glassy silicon phosphorus oxynitride (P/(Si+P) = 0.09, N/(N+O) = 0.95) | ML-r2SCAN+rVV10 (remark: a learned potential made the glass) | ΔE<sub>form</sub>: -1.1 eV per atom
glassy C-Si-N (33 at.% Si and 16 at.% N, balance C, 3.125 g/cc) | ML-r2SCAN+rVV10 (remark: a learned potential made the glass) | tensile modulus: 335 GPa
RbLaPdO<sub>3</sub> (C2/m, no. 12) | ML-r²SCAN | formation energy per atom: -2.2 eV per atom
LaZn/diamond(100) Schottky junction | ML-r²SCAN | interfacial energy: 2.9 J/m^2